{"compound": "MnAuF7", "space_group": "P21", "method": "ML-r2SCAN+U and HSE06", "highest transverse thin-film piezoelectric coefficient e_31,f [C m⁻²]": 0.11}
{"compound": "WLa3O7", "space_group": "C2221, No. 20", "method": "ML-r2SCAN+U and HSE06", "highest transverse thin-film piezoelectric coefficient e_31,f [C m⁻²]": 0.11}
{"compound": "BiInS3", "space_group": "Cmc21, No. 36", "method": "ML-r2SCAN+rVV10 and r2SCAN", "highest transverse thin-film piezoelectric coefficient e_31,f [C m⁻²]": 0.9}
{"compound": "BaPb3Mn4O12", "space_group": "P-6m2", "method": "ML-r2SCAN+U and HSE06", "highest transverse thin-film piezoelectric coefficient e_31,f [C m⁻²]": 0.5}
{"compound": "Cd6Zn6Na5GeP11", "space_group": "Cc, No. 9", "method": "ML-r2SCAN", "highest transverse thin-film piezoelectric coefficient e_31,f [C m⁻²]": 0.5}
{"compound": "BaRhTaO6", "space_group": "P312", "method": "ML-PBEsol+U", "highest transverse thin-film piezoelectric coefficient e_31,f [C m⁻²]": 0.5}
{"compound": "Na6TaVSe8", "space_group": "P-4m2", "method": "ML-r2SCAN+rVV10 and r2SCAN", "highest transverse thin-film piezoelectric coefficient e_31,f [C m⁻²]": 0.21}
{"compound": "silver nitrate", "space_group": "R3c, No. 161", "method": "ML-r2SCAN", "highest transverse thin-film piezoelectric coefficient e_31,f [C m⁻²]": 0.4}
{"compound": "Mg6Se5S", "space_group": "Amm2, No. 38", "method": "ML-r2SCAN", "highest transverse thin-film piezoelectric coefficient e_31,f [C m⁻²]": 0.30}
{"compound": "Ga8SbAs7", "space_group": "F-43m, No. 216", "method": "ML-r2SCAN", "highest transverse thin-film piezoelectric coefficient e_31,f [C m⁻²]": 0.27}
{"compound": "Cu3PSe2S2", "space_group": "Pmn21, No. 31", "method": "ML-r2SCAN", "highest transverse thin-film piezoelectric coefficient e_31,f [C m⁻²]": 0.13}
{"compound": "GaBiSr2Te5", "space_group": "Cmc21, No. 36", "method": "ML-r2SCAN+rVV10 and r2SCAN", "highest transverse thin-film piezoelectric coefficient e_31,f [C m⁻²]": 0.32}
{"compound": "Cu2In4Si2H3N9", "space_group": "C2, No. 5", "method": "ML-r2SCAN", "highest transverse thin-film piezoelectric coefficient e_31,f [C m⁻²]": 0.5}
{"compound": "FrB3O5", "space_group": "P212121", "method": "ML-r2SCAN", "highest transverse thin-film piezoelectric coefficient e_31,f [C m⁻²]": 0.21}
{"compound": "BiIrTe", "space_group": "P213", "method": "ML-r2SCAN", "highest transverse thin-film piezoelectric coefficient e_31,f [C m⁻²]": 0.16}
{"compound": "BOS", "space_group": "P1, No. 1", "method": "ML-r2SCAN+rVV10 and r2SCAN", "highest transverse thin-film piezoelectric coefficient e_31,f [C m⁻²]": 0.23}